Note: every value here is a machine-learned estimate of the named method's result; none was calculated or measured. Some random noise has been added.

The value we adopt for the estimated r2SCAN segregation energy (best interface site versus semiconductor bulk, negative values favour pile-up) of Sc at an interstitial site located at the Ge(001)/LaSi (FeB type) boundary (remark: an idealized interface) is -2.9 eV.
The estimated r2SCAN number for the dopant segregation energy (positive if the dopant prefers the semiconductor interior to every interface site) of a single Cr interstitial at the Si(110) face beneath a layer of CoSi (remark: an idealized interface) is about -2.3 eV.
For an interface between YPb2 and Si(111) containing the Sn-on-Si substitution (remark: an idealized interface), estimated r2SCAN gives the bulk-to-interface segregation energy as -0.43 eV.
If you need the solute segregation energy (energy with the dopant at its preferred interface site less that with it in the semiconductor) for the W_i defect at the buried interface of Sc3Si5-covered Si(001) (remark: an idealized interface), estimated r2SCAN gives -2.2 eV.
The estimated r2SCAN data give the best-site segregation energy for HfRh3 (relaxed from COD 1537856) on Si(110) with a substitutional N atom at the interface (remark: an idealized interface) as -3.4 eV.
For substitutional B at the Sc2Pt/Si(001) interface (remark: an idealized interface), we find the estimated r2SCAN interfacial segregation energy to be -1.3 eV.
